Learned estimates of DFT results for possibly hypothetical materials

ML-r2SCAN predicts that Co4CO [P1] has a ΔE_f of -0.13 eV/atom.
an ML model of the study of a defect (r2SCAN, against HSE06's band edges) predicts that hydrogen at an interstitial site in ordered Ga0.5Al1.5O3 [R-3] (remark: further charges may be stable) has a defect formation energy at mid-gap under the most favorable growth conditions of 1.71 eV.
ML-r2SCAN gives the BiRuS (21-1) surface [Pc] a surface energy of 1.00 J/m².
ML-r2SCAN gives a neutral vacant germanium site in Y2Ni3Ge5 [Ibam] (Ge-rich conditions) a defect formation energy of 0.89 eV.
ML-r2SCAN predicts that BaSrY2S5 [Cmcm] (remark: without LO-TO splitting) has a highest phonon wavenumber at q = 0 (without LO–TO splitting) of 345 1/cm.
ML-r2SCAN+rVV10 with HSE06 band edges gives a vacant indium site in ordered In0.5Ga0.5P [I-42d] (under the most favorable growth conditions for the defect) (remark: further charges may be stable) a defect formation energy E^f for a mid-gap Fermi level of 3.01 eV.
ML-r2SCAN with HSE06's shift gives melt-quenched amorphous Al2O3-In2O3 (molar ratio 52:48) (remark: a learned potential made the glass; this method failed a lab check) a predicted Tauc band gap of 3.14 eV.
ML-r2SCAN predicts that a neutral vacant iron site in Fe8B15C [P1] (Fe-rich conditions) has a defect formation energy of 1.47 eV.
ML-r2SCAN+rVV10 gives CaHfSb [Fm-3m] a shear modulus μ of 32.3 GPa.
ML-r2SCAN, from the Fermi surface gives Sr2ScPtO6 [Fm-3m] a ⟨ω_p⟩ of 2.12 eV.
ML-r2SCAN with HSE06's shift gives amorphous Nb28Se72 (remark: a learned potential made the glass; this method failed a lab check) a predicted Tauc band gap of 1.60 eV.
ML-r2SCAN with HSE06 band edges gives Mg on Al's site in AgAlO2 [R-3m] (remark: further charges may be stable) an acceptor ionization energy (0/-) of 0.23 eV.
ML-r2SCAN predicts that amorphous Al46Hf39Si8La7 oxide (remark: a learned potential made the glass) has a low-frequency dielectric constant of 13.3.
ML-r2SCAN predicts that the Hf3PbO8 (001) surface [P4/mmm] has a surface energy of 1.17 J/m².
ML-r2SCAN predicts that Al2GaSb3 [Amm2] has a Tr(κ_L)/3 of the isotopically pure material at room temperature (BTE, r2SCAN functional) of 32.3 W/m·K.
ML-r2SCAN with HSE06 band edges gives aluminum at the hafnium position in HfO2 (hafnia) [Pbca] (under the most favorable growth conditions for the defect) (remark: further charges may be stable) a defect formation energy E^f for a mid-gap Fermi level of 1.17 eV.
ML-r2SCAN gives TiGe2 on α-Ga2O3(0001) an interfacial energy of -1.83 J/m².
ML-r2SCAN predicts that the (001) facet of CaGeO3 (calcium metagermanate) [P21/c] (from the bulk band edges) has an ionisation energy of 6.53 eV.
ML-HSE06 predicts that a tungsten antisite on the magnesium site in Mg5Zn3WSi3O17 [P1] (remark: further charges may be stable) has an ε(+/0) − E_v of 4.23 eV.
ML-r2SCAN+rVV10 gives ordered CsTe0.5S1.5 [P21/c] (temperature: 300) a Tr(κ_L)/3 of the isotopically pure material at room temperature (BTE, r2SCAN functional) of 0.36 W/m·K.
ML-r2SCAN+U gives GaV(NbO4)2 [R-3m] a predicted band-gap energy of 1.27 eV.
ML-r2SCAN+rVV10 gives a neutral vacant selenium site in MgLu2Se4 [Pnma] (Se-rich conditions) a defect formation energy of 4.60 eV.
ML-r2SCAN gives amorphous SiO2/HfO2 with a mixed-oxide dipole layer (50% Li, 50% P) (remark: a learned potential made the glass; this method failed a lab check; the HfO2 is largely crystalline) a threshold voltage shift of -0.735 V.
ML-r2SCAN predicts that ZrCoZn4 [Pmma] has a shear modulus μ of 48.7 GPa.
ML-r2SCAN+rVV10 with HSE06 band edges gives TiN(001) on top of scheelite-structured SrMoO4(112) a barrier height Φ_Bn of 0.49 eV.
ML-r2SCAN+rVV10 on a learned potential's paths gives Se migration by the interstitial mechanism in CdInPSe [R3m] (path: the easiest) an E_m of 0.57 eV.
ML-PBEsol+U predicts that Ca2MnWO6 [Ama2] (remark: without LO-TO splitting) has a highest phonon wavenumber at q = 0 (without LO–TO splitting) of 826 1/cm.
ML-r2SCAN with HSE06 band edges predicts that a Hf5Ge3 contact on InGaP2(001) (remark: this method failed a lab check) has a barrier height Φ_Bn of 0.81 eV.
ML-HSE06 predicts that Mg on Zn's site in ZnBe2Te3 [P63mc] (remark: further charges may be stable) has an acceptor ionization energy (0/-) of 2.57 eV.
ML-r2SCAN with HSE06 band edges gives lithium at the mercury position in ordered Mg0.75Hg0.25S [P-43m] (remark: further charges may be stable) an acceptor ionization energy (0/-) of 0.88 eV.
ML-r2SCAN+rVV10 with HSE06 band edges gives single-layer MoTe2 supported on NbS2 (remark: this method failed a lab check) a barrier height Φ_Bn of 1.41 eV.
ML-r2SCAN predicts that NbIrAuZn [P4mm] has a bulk elastic modulus of 194 GPa.